Crystal  Symmetry  System  Theory  Remark  Result
LaZn  C2/m  (110) surface  ML-DFT-r2SCAN  -  work function φ 2.80 eV
TaLi7S6  Pc  N_S center, in the growth environment that most promotes this defect  ML-r2SCAN with HSE06 band edges  further charges may be stable  energy of defect formation with the Fermi level at the gap centre 1.70 eV
NiGeO3  R-3  interstitial Ge  ML-DFT-HSE06  further charges may be stable  donor level (0/+) above E_v 3.77 eV
Ge0.37As0.03Te0.52S0.08 glass  -  -  ML-r2SCAN+D3  a learned potential made the glass  formation energy 0.03 eV/atom
BaYGaO4  Pnma  -  ML-DFT-HSE06  without LO-TO splitting  ω_max(Γ) 739 1/cm
InRh2Ce  Fm-3m  -  ML-DFT-r2SCAN  -  E_form -0.72 eV/atom
CaW3N6  P63/mcm  (10-10) surface  ML-DFT-r2SCAN  -  work function φ 4.92 eV
Eu2TeF2  I4/mmm  -  ML-DFT-r2SCAN  -  effective hole mass 15.8 mₑ
Ga2O3(100) (C2/m) on Pb2OClF(010) (Cmme)  -  -  ML-r2SCAN+rVV10  this method failed a lab check  W_sep 0.37 J/m^2
W3Re12Cr2Nb4Ta10  Cmmm  -  ML-DFT-r2SCAN  -  E_form -0.32 eV/atom
Bi6Ga2Mg31Te22Se6  C2/m  temperature: 300  ML-r2SCAN+rVV10  -  r2SCAN-BTE orientationally averaged lattice thermal conductivity at 300 K in the isotopically pure limit 1.69 W m-1 K-1
NbAuK2S4  Fddd  (151)-oriented surface, from the bulk band edges  ML-r2SCAN+rVV10  -  ionization potential 5.10 eV
HfSiO4/CaY interface, with 2 interfacial O atoms per nm²  -  -  ML-DFT-r2SCAN  a learned potential made the glass  work of adhesion W_ad for rigid separation 2.97 J/m^2
PdCa3Ba  I4mm  (001)-oriented surface  ML-RPBE  -  specific surface energy 0.30 J/m^2
ScAl3(100) (Pm-3m) on Ta2N(10-10) (P-31m), lattice match 3  -  -  ML-r2SCAN+rVV10  this method failed a lab check  W_sep 3.44 J/m^2
Si0.6Ga0.28Al0.12O1.8 glass  -  -  ML-r2SCAN+rVV10  a learned potential made the glass  elastic modulus 70 GPa
Mn2MgLiTe4  I-4  (100)-oriented surface  ML-DFT-r2SCAN  -  specific surface energy 0.36 J/m^2
P63/mmc NiAs(10-10) on P6/mmm LaZn5(11-21)  -  -  ML-r2SCAN+rVV10  this method failed a lab check  W_sep 2.08 J/m^2
Cu3Nb3K6Se2S13  Pca2_1  -  ML-DFT-r2SCAN  -  G 8.2 GPa
ZrO2/largely disordered Hf3Ni interface  -  -  ML-DFT-r2SCAN  a learned potential made the glass; this method failed a lab check  eWF 3.62 eV
As0.05Sb0.11Se0.84 glass  -  -  ML-r2SCAN+rVV10  a learned potential made the glass  elastic modulus 13.9 GPa
Zn5Ba5Si  P-6m2  -  ML-DFT-r2SCAN  -  intrinsic resistivity at 300 K 133 μΩ cm
interface between V2C and GaAs(100)  -  -  ML-DFT-r2SCAN  -  energy per unit interface area 1.51 J/m^2
Tl2P3IrWO15  Fmm2  -  ML-HSE06 with spin-orbit coupling where it matters, over all directions  -  average electron effective mass 2.54 mₑ